Estimates from a network trained on simulations for materials that may not exist.

Compound & Space group & Functional & C11 [GPa] \\
\hline
Zn2Ba3As4 & C2/m, #12 & ML-r2SCAN+rVV10 & 85 \\
Al2Fe2InC & P4/mmm, #123 & ML-r2SCAN meta-GGA & 289 \\
BeAlAsTe & P63mc & ML-r2SCAN meta-GGA & 126 \\
Bi6MgSr2 & P-3m1, #164 & ML-r2SCAN+rVV10 & 54 \\